## Ga2AsP in P-4m2, P on As's site, in the growth that favours it most
ML-r2SCAN+rVV10 with HSE06 band edges results
remark: further charges may be stable
formation energy for EF in the middle of the band gap: -0.01 eV

## MgSrSe2 in I-42d, tetragonal, Mg_Sr, growth conditions giving the lowest defect formation energy
ML-r2SCAN+rVV10 with HSE06 band edges results
remark: further charges may be stable
formation energy for EF in the middle of the band gap: 0.56 eV

## H28Ru3C21S2O10 in P-1, N on S's site, in the growth that favours it most
ML-r2SCAN with HSE06 band edges results
remark: further charges may be stable
formation energy for EF in the middle of the band gap: 1.99 eV

## high-temperature BaSiO3, Al_Si
an ML model of the study of a defect (r2SCAN, against HSE06's band edges) results
remark: further charges may be stable
defect formation energy for a midgap Fermi level, minimized over the allowed atomic chemical potentials: 0.42 eV

## SiC in P3m1, Ga on C's site, in the growth that favours it most
ML-r2SCAN with HSE06 band edges results
remark: further charges may be stable
formation energy for EF in the middle of the band gap: 6.83 eV

## CuZn2GaTe4 in I-42m, tetragonal, Al_Te
an ML model of the study of a defect (r2SCAN, against HSE06's band edges) results
remark: further charges may be stable
defect formation energy for a midgap Fermi level, minimized over the allowed atomic chemical potentials: 3.16 eV

## RuSi in P213, interstitial H
an ML model of the study of a defect (r2SCAN, against HSE06's band edges) results
remark: further charges may be stable
defect formation energy for a midgap Fermi level, minimized over the allowed atomic chemical potentials: 1.54 eV

## SrCa2Te3 in P-3m1, trigonal, F_Te, growth conditions giving the lowest defect formation energy
ML-r2SCAN+rVV10 with HSE06 band edges results
remark: further charges may be stable
formation energy for EF in the middle of the band gap: 0.57 eV

## Ag2SiO3 in C2/c, monoclinic, In_Si
an ML model of the study of a defect (r2SCAN+rVV10, against HSE06's band edges) results
remark: further charges may be stable
defect formation energy for a midgap Fermi level, minimized over the allowed atomic chemical potentials: 1.86 eV

## KTcO4 in I41/a, N on O's site, in the growth that favours it most
ML-r2SCAN with HSE06 band edges results
remark: further charges may be stable
formation energy for EF in the middle of the band gap: 3.33 eV

## Ca5As8 in C2/m, monoclinic, Ca_As, growth conditions giving the lowest defect formation energy
ML-r2SCAN+rVV10 with HSE06 band edges results
remark: further charges may be stable
formation energy for EF in the middle of the band gap: 2.49 eV

## LiAl2AsS2 in I-4m2, tetragonal, Ge_S
an ML model of the study of a defect (r2SCAN+rVV10, against HSE06's band edges) results
remark: further charges may be stable
defect formation energy for a midgap Fermi level, minimized over the allowed atomic chemical potentials: 2.06 eV